Machine-learning estimates, not calculations

compound	functional	interfacial work of separation [J m-2]
Pm-3m HoTl(110) on P63/mmc Zr2InN(10-10)	ML-estimated r2SCAN+rVV10	1.6
trigonal Pr2O3(0001) covered by hexagonal InGaO3(10-12)	ML-estimated r2SCAN+rVV10	1.6